About these data: all values are estimated by a machine-learned model of the named method and are neither calculated nor measured. Some random noise has been added.

The work of separation (relaxed, with the impurity staying on whichever surface gives the lower energy) that ML-r2SCAN assigns to Cr(110) deposited over 12.2 S atoms per square nanometre on Pb-ended PbTiO3(100) (tetragonal perovskite structure) (remark: not checked against measurements) is about 0.1 J/m2.
Evaluating the pair stabilization energy (energy saved by combining two neutral defects into a neutral complex) for a complex of substitutional Se on the O site and the S_i defect at nearest-neighbour separation in α-Al2O3 with ML-HSE06 gives 0.5 eV.
Next is the Cd_Si substitutional defect adjacent to one Sr atom in place of a host Ge atom in SiGe, ordered as zinc blende (the real alloy is random), where ML-HSE06 puts the neutral binding energy (referenced to the two isolated neutral defects, positive if pairing is favoured) at 2.2 eV.
The predicted minimum segregation energy (interface minus semiconductor interior, at the most favourable site) for the Co interstitial at the plane of contact between amorphous Y0.8Al0.2O1.5 and Si(001) (remark: an idealized interface; a learned potential made the glass), using ML-r2SCAN, is -0.1 eV.
If ML-r2SCAN+rVV10 is used for Bi(0001) bonded to HfO2(110) (polar orthorhombic hafnia structure) with 1 ML of Si in between (remark: this method failed a lab check: a work of adhesion's change between two substrates), the resulting film-substrate work of separation (including relaxation, with the impurity remaining on the surface where it is more stable) is about 0.9 J/m2.
As for Cu(111) in contact with tugarinovite-type MoO2(-101) across an interface containing F at 2/3 monolayer coverage (remark: this method has passed no lab check, and failed one on pairs that react), the relaxed separation work (lower of the values for leaving the impurity on the film or on the substrate) with ML-r2SCAN+rVV10 comes out at 1.9 J/m².
Using ML-HSE06, we find that the attachment energy (one extra neutral interstitial joining a neutral cluster, positive if bound) for the vacancy-dopant cluster B2V in germanium after capturing an interstitial F atom is 2.9 eV.
For reference, the ML-HSE06 association energy (energy released on pairing, with all species neutral) for the N-on-O substitution with an extra W atom between lattice sites as its nearest neighbour in TiO2 (I41/amd) is about 3.23 eV.
ML-HSE06 predicts the association energy (energy released on pairing, with all species neutral) for SrTiO3 (I4/mcm) containing Nb at an interstitial site and B at an interstitial site as nearest neighbours to be -0.4 eV.
Result for C at an interstitial site at the plane of contact between amorphous Ta0.7Ga0.3O2.2 and Si(001) (remark: an idealized interface; a learned potential made the glass), ML-r2SCAN level, segregation energy: -3.2 eV.
Note on an empty Si lattice site with the Ag_i defect as its nearest neighbour in HfSiO4 (I41/amd): neutral complex binding energy with ML-HSE06 is 8.5 eV.
